Machine-learning estimates for possibly hypothetical materials.

When a-Fe58Co9B25P8 is calculated with ML-DFT-r2SCAN (remark: a learned potential made the glass), the gravimetric density is 7.1 g/cm^3. When a (310)-oriented Os4 Ti10 Y5 surface in P4/mbm is calculated with ML-DFT-r2SCAN, the electron work function is 3.3 eV. We ran ML-r2SCAN+rVV10 on melt-quenched amorphous Hf0.89Si0.11O0.8N0.8 (remark: a learned potential made the glass) and found that its Young's modulus E is 164 GPa. We ran ML-DFT-r2SCAN on the (10-1) surface of NbRhSb6 in C2/m and found that its γ_surf is 0.7 J m-2. We ran ML-DFT-r2SCAN on a (112)-oriented Cl2 Cu3 S1 surface in Imm2 and found that its γ_surf is 0.2 J m-2. When amorphous In57Sn20Zn15S8 oxide is calculated with ML-DFT-r2SCAN (remark: a learned potential made the glass), the dielectric constant κ (static) is 15. We ran ML-HSE06 with spin–orbit coupling on In0.125Ga0.875As0.625Sb0.375/In0.9375Al0.0625P on InP(001) (remark: this method failed a lab check) and found that its E_v(first layer) - E_v(second layer) is 0.8 eV. We ran ML-DFT-r2SCAN on CIrAs in P-62m and found that its estimated electronic band gap is 0.0 eV. We ran ML-DFT-r2SCAN on the (110) surface of LaPd3Ge in C2/c and found that its electron work function is 3.5 eV. When Na2LiTlCl6 in R3 is calculated with ML-r2SCAN+rVV10, the electron effective mass m* is 1.2 mₑ. When In1 Nb1 O8 Zr2 in P21/m is calculated with ML-DFT-r2SCAN, the E_f is -3.1 eV/atom. When C5 Ca4 Ni2 Rh1 in C2/m is calculated with ML-DFT-r2SCAN, the E_f is -0.2 eV/atom. We ran ML-DFT-r2SCAN on a neutral O vacancy in HgTi(AsO4)2 in C2/m (O-rich) and found that its E_f is 1.8 eV. We ran ML-DFT-r2SCAN on a largely disordered ScSr gate on a-HfO2 (remark: a learned potential made the glass; this method failed a lab check) and found that its EWF is 3.3 eV. When the NiSi2(111)–single-layer MoSi2N4 interface is calculated with ML-r2SCAN+rVV10, the ideal work of separation (unrelaxed) is 0.3 J m-2. When the Si0.03125Ge0.96875/In0.125Ga0.875N0.8125Sb0.1875 heterojunction, coherently strained to (001)-oriented Si0.5Ge0.5 is calculated with ML-HSE06 with spin–orbit coupling (remark: this method failed a lab check), the E_v(first layer) - E_v(second layer) is 0.7 eV.